Surrogate-model predictions

Crystal, Space group, Case, Theory, Remark, Result
alpha-Al2O3, "R-3c, no. 167", Si–Fe complex (Si_{Al}–Fe_{Al}), ML-predicted DFT-HSE06, shallow levels aren't counted, charge-state transition level (2-/3-) referenced to the VBM 7.77 eV
monoclinic HfO2, "P21/c, no. 14", O–La complex (O_{i}–La_{Hf}), ML-DFT-HSE06, shallow levels aren't counted, charge-state transition level (2+/+) referenced to the VBM 0.45 eV
β-Si3N4, -, complex formed by a vanadium interstitial defect and a substitutional Ge impurity at the Si site, surrogate DFT-HSE06, shallow levels aren't counted, charge-state transition level (2-/3-) referenced to the VBM 5.75 eV
wurtzite GaN, P63mc, P on N's site next to interstitial Mn, surrogate DFT-HSE06, shallow levels aren't counted, charge-state transition level (2+/+) referenced to the VBM 1.6 eV
wurtzite BeO, -, Mg–Ge complex (Mg_{Be}–Ge_{Be}), surrogate DFT-HSE06, shallow levels aren't counted, charge-state transition level (0/2-) referenced to the VBM 7.95 eV
rhombohedral perovskite LaAlO3, -, Sr–B complex (Sr_{Al}–B_{La}), estimated DFT-HSE06, shallow levels aren't counted, charge-state transition level (3+/+) referenced to the VBM 0.3 eV
monoclinic HfZrO4, "Pc, no. 7", "vacancy–Zn complex (V_{O}–Zn_{Hf}), long-range-ordered alloy", ML-DFT-HSE06, shallow levels aren't counted, charge-state transition level (2+/0) referenced to the VBM 0.92 eV
hexagonal La2O3, P-3m1, C on O's site next to K on La's site, ML-DFT-HSE06, shallow levels aren't counted, charge-state transition level (2+/0) referenced to the VBM 3.22 eV
hexagonal GeO2, -, Cl–Sn complex (Cl_{i}–Sn_{Ge}), surrogate DFT-HSE06, shallow levels aren't counted, acceptor ionization energy (0/-) 3.43 eV
β-Ga2O3, -, Fe–Na complex (Fe_{i}–Na_{Ga}), estimated DFT-HSE06, shallow levels aren't counted, charge-state transition level (+/0) referenced to the VBM 0.8 eV
zincite (ZnO), -, C–In complex (C_{i}–In_{Zn}), surrogate DFT-HSE06, shallow levels aren't counted, charge-state transition level (2+/+) referenced to the VBM 1.16 eV
cubic diamond (C), -, Co–Sn complex (Co_{i}–Sn_{C}), estimated DFT-HSE06, shallow levels aren't counted, acceptor ionization energy (0/-) 4.11 eV
Cu2O, Pn-3m, vacancy of O next to interstitial F, ML-estimated DFT-HSE06, shallow levels aren't counted, charge-state transition level (+/0) referenced to the VBM 0.51 eV
alpha-quartz SiO2, P3221, Be on Si's site next to Zr on Si's site, ML-DFT-HSE06, shallow levels aren't counted, acceptor ionization energy (0/-) 2.66 eV
wurtzite AlN, P63mc, Mn on Al's site next to Zn on Al's site, ML-estimated DFT-HSE06, shallow levels aren't counted, acceptor ionization energy (0/-) 1.85 eV
InGaZnO4, P2/m, "Sn on Zn's site next to a vacancy of Ga, an ordered alloy", ML-DFT-HSE06, shallow levels aren't counted, charge-state transition level (2+/0) referenced to the VBM 0.99 eV
diamond cubic Si, "Fd-3m, no. 227", Si–N complex (Si_{i}–N_{i}), surrogate DFT-HSE06, shallow levels aren't counted, charge-state transition level (+/-) referenced to the VBM 1.09 eV
3C-SiC, -, P–F complex (P_{C}–F_{Si}), surrogate DFT-HSE06, shallow levels aren't counted, charge-state transition level (2+/+) referenced to the VBM 1.12 eV
zinc blende SiGe, -, "Sb–N complex (Sb_{Si}–N_{Si}), long-range-ordered alloy", ML-predicted DFT-HSE06, shallow levels aren't counted, charge-state transition level (2+/+) referenced to the VBM 0.07 eV
cubic MgO, "Fm-3m, no. 225", vacancy–Ge complex (V_{O}–Ge_{Mg}), ML-DFT-HSE06, shallow levels aren't counted, charge-state transition level (4+/3+) referenced to the VBM 1.57 eV
ceria (CeO2), Fm-3m, Be on Ce's site next to Sc on Ce's site, surrogate DFT-HSE06, shallow levels aren't counted, acceptor ionization energy (0/-) 1.03 eV
tetragonal SrTiO3, I4/mcm, S on O's site next to Ta on Sr's site, ML-predicted DFT-HSE06, shallow levels aren't counted, charge-state transition level (8+/7+) referenced to the VBM 0.16 eV
cubic Sc2O3, Ia-3, Ge on Sc's site next to Ge on Sc's site, ML-DFT-HSE06, shallow levels aren't counted, charge-state transition level (2+/0) referenced to the VBM 3.74 eV
bixbyite In2O3, -, Li–W complex (Li_{i}–W_{In}), ML-estimated DFT-HSE06, shallow levels aren't counted, charge-state transition level (3+/2+) referenced to the VBM 2.55 eV